# Output of a DFT surrogate for materials that may not exist

Calculations on Mg$_3$Zn$_{10}$In$_5$Pd$_{12}$Au$_6$ (Immm) with ML-r2SCAN yield a bare intraband plasma frequency ħω_p of 5.71 eV.